cubic SnTe(100) contacted by hexagonal Nb3Te4(11-20) by ML-r2SCAN+rVV10 with HSE06 band edges (remark: this method failed a lab check) → electron barrier 0.4 eV
trigonal Nd2O3(0001) contacted by hexagonal Ta4AlC3(0001), lattice match 2 by ML-r2SCAN+rVV10 with HSE06 band edges (remark: this method failed a lab check; 4f levels left out) → electron barrier 1.2 eV